Neural-network predictions.

Calculations on Ni₂MnSnO₆ [R3, #146] with ML-r2SCAN+U yield an electron effective mass m* of 1.97 m_e.

With ML-r2SCAN, quasi-harmonic to first order, we obtain for Pr₂Mo₂In₃ [Fm-3m, #225] a mean linear thermal expansion coefficient at 300 K from r2SCAN of 12.1 ×10⁻⁶ K⁻¹.

With ML-HSE06, we obtain for amorphous germanium tantalum scandium oxynitride (Ta/(Ge+Ta+Sc) = 0.23, Sc/(Ge+Ta+Sc) = 0.12, N/(N+O) = 0.06) (remark: a learned potential made the glass) an estimated energy gap including band tails of 4.35 eV.

With ML-r2SCAN, we obtain for CoNb₃O₈ [P2₁/c, #14] (T/K = 300) a kL (no isotope scattering) of 4.6 W/mK.

Calculations on Ca₂Mg₃ [P4/mmm, #123] with ML-r2SCAN yield an estimated bandgap energy of 0.00 eV.

With ML-r2SCAN+rVV10 with HSE06 band edges, we obtain for 1L SnSe₂ in contact with Cd (0001) (remark: this method failed a lab check) a barrier height ΦBn of 0.02 eV.

Calculations on amorphous Ge₀.₀₂Se₀.₉₁S₀.₀₇ with ML-r2SCAN (remark: a learned potential made the glass) yield a zero-frequency dielectric constant of 7.8.

Calculations on a tellurium dopant on a phosphorus site (Te_P) in FeP₂ [Pnnm, #58] (at the chemical potential limit most favorable to the defect) with ML-r2SCAN with HSE06 band edges (remark: further charges may be stable) yield a midgap formation energy of 1.24 eV.

Calculations on 1L GaS in contact with Al (100) with ML-r2SCAN+rVV10 yield a work per unit area to rigidly separate the interface of 0.27 J/m2.

Calculations on Ca₂LaGa₃PoSi₂O₁₄ [C2, #5] with ML-HSE06 (remark: without LO-TO splitting) yield a highest phonon wavenumber at q = 0 (without LO–TO splitting) of 1006 cm⁻¹.

Calculations on a carbon dopant on an arsenic site (C_As) in SbO(AsO₄) [P2₁2₁2₁, #19] with ML-HSE06 (remark: further charges may be stable) yield a transition level ε(0/-1) measured from the VBM of 1.49 eV.

Calculations on La2Er3Cu2Si10Ni15 [Immm] with ML-HSE06 (remark: 4f levels left out) yield an estimated bandgap energy of 0.00 eV.

Calculations on ZrWMoO₇ [Cm, #8] with ML-r2SCAN+rVV10 yield an estimated bandgap energy of 0.11 eV.

With ML-r2SCAN+rVV10, we obtain for Fm-3m Pt(100) on C2/c Y2SiO5(10-1) (remark: this method failed a lab check) an interface separation energy of 1.25 J/m2.

With ML-r2SCAN+rVV10, we obtain for NiTaF₈ [P2₁/c, #14] an estimated bandgap energy of 0.92 eV.

Calculations on MnPd₈Bi₂ [Immm, #71] with ML-r2SCAN yield a Drude plasma frequency of 3.72 eV.